formula  symmetry  case  method  remark  result
YUO₄  I4₁/amd  V_U center, growth conditions giving the lowest defect formation energy  ML-r²SCAN with HSE06 band edges  further charges may be stable  formation energy with Fermi level in mid gap 3.84 eV
GaIrAl  Cmcm  -  ML-DFT-r2SCAN  -  resistivity at 300 K 17.3 μΩ cm
AlAu3  I4/mmm  (112) surface  ML-DFT-r2SCAN  -  work function 4.88 eV
Ba2Ca2MgNiF12  P21  -  ML-DFT-r2SCAN  -  electronic permittivity 2.27
MnZnNiSb2O6  P21212  -  ML-DFT-HSE06  -  predicted band gap 2.85 eV
Ta₃Bi(210)  Pm3̄n  -  ML-DFT-r2SCAN  -  work function 4.07 eV
Al0.6875Ga0.3125As/Hg0.125Mg0.875S on GaAs(001)  -  -  ML-HSE06 with spin–orbit coupling  this method failed a lab check  electron barrier from the first layer into the second -0.41 eV
TlCd3FeTe2S3  P1  -  ML-DFT-r2SCAN  -  mean electron mass 6.7 electron masses
La₀.₅Y₀.₅Al₀.₂₅Sc₀.₇₅O₃/KTa₀.₇₅Nb₀.₂₅O₃ interface on a (001) KTaO₃ substrate  -  -  an ML model of a dielectric-dependent hybrid with spin–orbit coupling  this method failed a lab check  hole barrier from the first layer into the second 0.00 eV
Zn₃BeTe₄(001)  I4̄2m  from the bulk band edges  ML-r²SCAN+rVV10  -  ionization potential 5.10 eV
RbLiFe₂Te₄  I422  -  ML-r²SCAN+rVV10  -  mean electron mass 1.98 electron masses
Sr₀.₅Ca₀.₅TiO₃/sodium niobate interface on a (001) NaNbO₃ substrate  -  -  an ML model of a dielectric-dependent hybrid with spin–orbit coupling  this method failed a lab check  hole barrier from the first layer into the second 0.34 eV
BaZr₂As₂O  P4/mmm  -  ML-r²SCAN+U+rVV10  -  energy of formation -1.91 eV per atom
Y₇HfSi₈O₂₈  P1  -  ML-DFT-r2SCAN  -  bulk modulus 138 GPa
bilayer Nb3WS8  -  -  ML-r²SCAN+rVV10  this method failed a lab check  work of separation 0.377 J/m²
Y2CaPdO6  P21/c  -  ML-DFT-r2SCAN  -  bulk modulus 152 GPa